ML-DFT-r2SCAN predicts that SrY4HgSe4S4 (I-42d) has an electronic permittivity by r2SCAN of 7.18. ML-DFT-HSE06 gives Mg5As2O10 (Cmc21) an electronic permittivity of 2.85. ML-DFT-r2SCAN predicts that Cs2Cd2AsTeCl (I4mm) has an electronic permittivity by r2SCAN of 5.24. ML-DFT-r2SCAN predicts that SrGa2(P2O7)2 (P-1) has an electronic permittivity of 2.74. ML-DFT-r2SCAN gives LaTeSO6 (C2/m) an electronic permittivity by r2SCAN of 3.61. ML-r²SCANh gives Lu2CuO4 (I4/mmm) an electronic permittivity of 4.74. ML-r²SCAN and r²SCAN+rVV10 gives Bi6GeTe10 (R-3m) an electronic permittivity of 27.1. ML-r²SCAN and r²SCAN+rVV10 gives BaZrSe3 (P63) an electronic permittivity of 8.5.